# Values estimated by a neural network for known or invented materials (not calculations)

## Ir(111)/PtCoO2(11−20) stack
ML-r2SCAN+rVV10 results
remark: this method failed a lab check
interfacial cleavage energy: 2.7 J m-2

## amorphous As91Mg9 oxynitride with 27% N
ML-r2SCAN results
remark: a learned potential made the glass
estimated bandgap energy with band tails included: 2.5 eV

## CaFeC2 (space group No. 38)
ML-r2SCAN+rVV10 results
shear modulus G: 69 GPa

## BiGaO3 (space group No. 161)
ML-r2SCAN+rVV10 results
formation energy: -1.7 eV per atom

## LaPd4Ga8 (space group No. 139)
ML-r2SCAN results
estimated E_g: 0.0 eV

## P63/mmc CuAlO2(10-10) on P63/m Si3N4(10-10)
ML-r2SCAN+rVV10 with HSE06 band edges results
valence band offset ΔE_v (positive if lower in Si3N4): 0.2 eV

## Ag2BeGeSe4 (space group I-42m)
ML-r2SCAN results
average linear thermal expansivity at T = 300 K: 8 ppm/°C

## InGeO2 (space group No. 166), oxygen vacancy diffusion, path: the easiest
ML-r2SCAN on a learned potential's paths results
diffusion barrier: 1.1 eV